These calculated values have been blurred a little, so none is exact.

In this work, the band offset CBM(WSSe) − CBM(TeO2) for the WSSe/TeO2 vdW heterojunction at the approximate r2SCAN+rVV10 with HSE06 band edges level is -0.4 eV.
Property: pair binding energy for B(Si)^- + Ti(Hf)^2- → (B(Si)–Ti(Hf))^3- (positive if bound); system: a boron–titanium defect pair (B(Si)–Ti(Hf)) in HfO4Si (I41/amd, tetragonal); approximate PBE0 value: -0.35 eV.
If you need the (3-/5-) level's depth below the conduction band minimum for F on O's site next to Si on Hf's site in HfO2 (Pca21) (remark: some electrons of F_O–Si_Hf(-3) may be the host's own; some electrons of F_O–Si_Hf(-5) may be the host's own; F_O–Si_Hf(-5) may not be converged; the host may rearrange around F_O–Si_Hf(-5)), approximate DFT-HSE06 gives about 0.61 eV.
For VIr3 on AlN(000-1) (remark: this method failed its lab check), the n-type barrier height at the approximate r2SCAN with HSE06 band edges level of theory is 1.7 eV.
We consider the orthorhombic GeS(001)/cubic BaSnO3(110) heterojunction, for which the approximate r2SCAN+rVV10 with HSE06 band edges band offset CBM(GeS) − CBM(BaSnO3) is 0.93 eV.
Our approximate r2SCAN+rVV10 with HSE06 band edges estimate of the band offset CBM(GaSe) − CBM(BiITe) for GaSe on BiITe is 1.09 eV.
The short answer is that the approximate DFT-HSE06 energy of segregation from the silicon interior to the interface for F in an interfacial interstitial site of the Si0.5Ge0.5/Si(001) heterostructure (1.69×10¹⁴ cm⁻²) (remark: the alloy is an ordered stand-in) is 0.0 eV.
